These calculated values have been blurred a little, so none is exact.

Going by approximate DFT-HSE06, the Eb (neutral pair from neutral constituents, energy cost of separating the pair) for Al on Si's site next to Al on Si's site in HfSiO4 (I41/amd) should be about 0.99 eV.
We report the approximate DFT-HSE06 Eb (neutral pair from neutral constituents, energy cost of separating the pair) for a substitutional Cu impurity at the Zn site next to a substitutional Al impurity at the Zn site (CuZn–AlZn) in wurtzite ZnO (P6₃mc) as about -0.1 eV.
With exchange and correlation described by approximate DFT-HSE06, the Eb (neutral pair from neutral constituents, energy cost of separating the pair) for a substitutional Zr impurity at the Al site next to a substitutional Be impurity at the Al site (ZrAl–BeAl) in wurtzite AlN is about 4.10 eV.
Here the Eb (neutral pair from neutral constituents, energy cost of separating the pair) for a Se vacancy next to a substitutional Li impurity at the Zn site (VSe–LiZn) in zinc-blende ZnSe (F4̄3m) is given by approximate DFT-HSE06 as 1.80 eV.
System: Si on Ga's site next to interstitial O in beta-Ga2O3 (C2/m); functional: approximate DFT-HSE06; Eb (neutral pair from neutral constituents, energy cost of separating the pair): about 1.0 eV.
Within approximate DFT-HSE06, the Eb (neutral pair from neutral constituents, energy cost of separating the pair) for a substitutional Li impurity at the Ga site next to a substitutional Fe impurity at the Ga site (LiGa–FeGa) in alpha-GaN comes to about 0.00 eV.
The Eb (neutral pair from neutral constituents, energy cost of separating the pair) that approximate DFT-HSE06 assigns to F at an interstitial site next to a substitutional Mg impurity at the In site (Fᵢ–Mg_{In}) in bixbyite In₂O₃ (Ia3̄) (remark: Mg_In–F_i(0) can rearrange into a lower defect; Mg_In–F_i can rearrange into a lower defect; F_i can rearrange into a lower defect) is 0.1 eV.
Next is La on Sr's site next to Sc on Ti's site in tetragonal SrTiO3 (I4/mcm) (remark: sensitive to the host's soft mode; the perfect host can distort, which the reference lacks), where approximate DFT-HSE06 puts the Eb (neutral pair from neutral constituents, energy cost of separating the pair) at about 3.29 eV.
Within the approximate DFT-HSE06 approximation, the Eb (neutral pair from neutral constituents, energy cost of separating the pair) for substitutional Sn next to substitutional S (SnSi–SSi) in c-Si takes the value about 0.82 eV.
Approximate DFT-HSE06 puts the Eb (neutral pair from neutral constituents, energy cost of separating the pair) for B on Si's site next to La on Hf's site in HfSiO4 (I41/amd) at 1.58 eV.
Note that the approximate DFT-HSE06 Eb (neutral pair from neutral constituents, energy cost of separating the pair) for Cr at an interstitial site next to substitutional C (Crᵢ–C_{Si}) in diamond cubic Si is 0.6 eV.
